La₂Ni₄AlSi in P3̄m1, #164 by ML-r2SCAN meta-GGA → average imaginary part of the interband relative permittivity (800–2500 nm) 26
TePt₂AlSi in C2/m, #12 by ML-r2SCAN meta-GGA → average imaginary part of the interband relative permittivity (800–2500 nm) 21
IrGa4 in I4/m by ML-r2SCAN meta-GGA → average imaginary part of the interband relative permittivity (800–2500 nm) 34
Hf₅Zr₅C₈O₂ in Pm, #6 by ML-r2SCAN meta-GGA → average imaginary part of the interband relative permittivity (800–2500 nm) 16